# Values estimated by a neural network for possibly hypothetical materials

1. rhombohedral yttrium zirconium sulfide (YZr4S8) in R-3m, No. 166: ML-DFT-r2SCAN shear modulus G 43.1 GPa